Machine-learning estimates, not calculations

Q: What does ML-r2SCAN+rVV10 give for TiSi2(021) (Cmcm) with an orthorhombic CaAg(010) overlayer?
A: The work of separation is 1.81 J/m².